Take the ML-estimated elastic constant C33 of Ba2ZnTcO6 to be 273 GPa.

Take the ML-estimated elastic constant C33 of Hf3Sb to be 217 GPa.